All values below are estimates from a machine-learned model of what the named method would give, not calculations or measurements. Some random noise has been added.

Checked the surrogate r2SCAN+rVV10 work of separation (relaxed, with the impurity staying on whichever surface gives the lower energy) for tungsten(110) in contact with divanadium carbide (111) across an interface containing boron at a dose of 7.8e14 cm^-2 (remark: this method has passed no lab check, and failed one on pairs that react) and got 5.4 J/m².
Using surrogate r2SCAN meta-GGA, we find that the relaxed separation work for a layer of silver(111) on a substrate of Ca-terminated calcium stannate (010) with fluorine at 0.54 monolayer coverage sandwiched between them (remark: not checked against measurements) is about 1.1 J/m².
With the surrogate r2SCAN+rVV10 functional, the relaxed interfacial work of separation for a layer of silver(001) on a substrate of ruthenium diboride (110) with nitrogen impurities at 7.6e14 cm⁻² sandwiched between them (remark: this method has passed no lab check, and failed one on pairs that react) works out to 1.7 J/m².
Method: surrogate r2SCAN meta-GGA; property: work of separation (relaxed separated slabs minus the joined interface, per unit area, with the impurity on its preferred side); structure: an overlayer of molybdenum(110) on tetragonal zirconia-structured zirconia(101) with chlorine at an areal density of 10.3 nm^-2 at the buried interface (remark: not checked against measurements); value: about 0.17 J/m².
Evaluating the work of adhesion (energy per area to part the interface into relaxed surfaces, leaving the impurity where the energy is lower) for copper(111) on corundum-structured indium oxide (0001) with chromium at an areal density of 5.1 nm^-2 where the two meet (remark: not checked against measurements) with surrogate r2SCAN meta-GGA gives 1.99 J/m².
The table lists the surrogate r2SCAN+rVV10 relaxed work of separation (cost per unit area of detaching the film, with the impurity on the more favourable face) for tin(100) on dimolybdenum nitride (101) with an amount of carbon equivalent to 1.25 ML where the two meet (remark: this method has passed no lab check, and failed one on pairs that react) as about 0.5 J/m².
Surrogate r2SCAN meta-GGA work of separation after relaxation for B-terminated titanium diboride (0001) coated with copper(001), with 2.5 titanium atoms per square nanometre at the boundary (remark: not checked against measurements): about 3.12 J/m².
